Surrogate-model predictions for possibly hypothetical materials (not first-principles results):

[ML-r2SCAN+rVV10] Fr2SnAlF6 (P21/c), (010) surface: valence band maximum below the vacuum level = 4.36 eV
[ML-r2SCAN+rVV10] (10-14) rhombohedral RbScS2 surface (R-3m): valence band maximum below the vacuum level = 4.63 eV
[ML-r²SCAN] Cd2SeTe (P-4m2), (110) surface: valence band maximum below the vacuum level = 5.73 eV
[ML-r2SCAN+rVV10] (100) orthorhombic KCaInSb2 surface (Pnma): valence band maximum below the vacuum level = 3.09 eV
[ML-r2SCAN+rVV10] SrO (Pm-3m), (221) surface: valence band maximum below the vacuum level = 3.41 eV
[ML-r²SCAN] (301) tetragonal Ca2ZnN2 surface (I4/mmm): valence band maximum below the vacuum level = 3.35 eV
[ML-r2SCAN+rVV10] tetragonal TlGaTe2 (thallium gallium telluride) (I4/mcm), (001) slab: valence band maximum below the vacuum level = 4.74 eV
[ML-r²SCAN] (1-10) triclinic Sc2Cd3SiP2O13 surface (P-1): valence band maximum below the vacuum level = 6.97 eV